Approximate values: calculated results with some random noise added.

Approximate r2SCAN meta-GGA binding energy of the complex ((Ge_Ga-Mg_Ga) (q = 0) formed from Ge_Ga (q = +1) + Mg_Ga (q = -1), isolated defects minus complex) for Ge_Ga–Mg_Ga in β-gallium(III) oxide (C2/m, no. 12): about 0.43 eV.
Our approximate r2SCAN+rVV10 with HSE06 band edges estimate of the conduction-band offset (top layer minus the bottom layer) for a BN/MoSe2 van der Waals heterostructure is about 2.82 eV.
The approximate r2SCAN meta-GGA result for the unrelaxed Wad of a crystalline Pt3Hf gate electrode on a-HfO2, with 7 interfacial O atoms per nm² (remark: a learned potential made the glass) is about 3.8 J m⁻².
Approximate r2SCAN (VASP, relaxed) change in electron Schottky barrier height for Sb substituting for Si in atomic layer 3 of the interface between amorphous Ti0.50Si0.50 and Si (site 4, coordinated by 1 Ti and 4 Si, sample 1): 0.2 eV.
Applied to Ga_Si–S_O in low quartz (silica), approximate HSE06 hybrid DFT gives the (0/−) acceptor level below the conduction band as about 4.64 eV.
In approximate r2SCAN meta-GGA, the metastable (+/0) donor level above the valence band associated with C_O–S_O in β-gallium(III) oxide (C2/m, no. 12) is 0.74 eV.
